# A fitted model's guesses (not simulated directly)

According to ML-DFT (r2SCAN), rhombohedral Ca2ZrCu2Al7 [R-3m] has a C44 of 67 GPa.
According to ML-DFT (r2SCAN), In8Te2RhSe6S3 [Cmmm] has a C13 of 32 GPa.
According to ML-r2SCAN+rVV10 shifted to the HSE06 gap, trigonal MgTc2O8 [P-3m1] has a real part of the refractive index at 589 nm with the electric field perpendicular to c of 2.1.
According to ML-r2SCAN with HSE06 band edges, the point defect O_{N} in layered hexagonal MgMoN2 (in the growth limit that most favours this defect) (remark: further charges may be stable) has a ΔE_f(q = -1) with the Fermi energy at the VBM of 2.9 eV.
At the ML-DFT (r2SCAN) level, B7Au5 [C2/m] shows an average interband dielectric loss factor ε″ over the 800–2500 nm band of 26.
According to ML-DFT (r2SCAN), monoclinic Ba4Y5InGa2Bi5 [C2] has a width of the hyperbolic frequency range of 0.00 eV.
According to ML-DFT (r2SCAN), YZn [Pm-3m] has a wavelength of the reflectance dip of 437 nm.
At the ML-r2SCAN+rVV10 level, rhombohedral Ge4SSe3 [R3m] (T/K = 300) shows a lattice component of thermal diffusivity of 1.8 mm²/s.